Estimates for ideal, clean interfaces

surrogate r2SCAN+rVV10 gives I4/mmm Pt₂Si(101) on top of Im3̄m W(100) a work of separation of 4.09 J m⁻².